# Estimates from a network trained on simulations for materials that may not exist (not first-principles results)

[an ML model of a dielectric-dependent hybrid with spin–orbit coupling] AgTaO3/LaAl0.5Y0.5O3 on GdScO3(001) (remark: this method failed a lab check): electron barrier from the first layer into the second = 2.83 eV
[ML-r2SCAN+rVV10] glassy Ga–Sb–Se–S (12 at.% Ga, 25 at.% Sb, 58 at.% Se and 5 at.% S) (remark: a learned potential made the glass): density = 4.96 g/cm³
[ML-r²SCAN] Er4Cr2Al3Si3 (C2/c): plasma frequency = 1.70 eV
[ML-r²SCAN] bismuth gate electrode on a-SiO2 (remark: a learned potential made the glass; this method failed a lab check): effective work function = 4.04 eV
[ML-r2SCAN+rVV10] C3H5N3O4S (P-1): shear modulus = 7.9 GPa
[ML-r²SCAN] Sc2PdB6 (Pbam), (041) surface: surface energy = 2.09 J/m2
[ML-r²SCAN] In5GaS6 (P21/m), neutral vacancy on the Ga sublattice, Ga-rich conditions: defect formation energy = 0.92 eV
[ML-r²SCAN] La2Al2Ga2P3H (P21): shear modulus = 45.2 GPa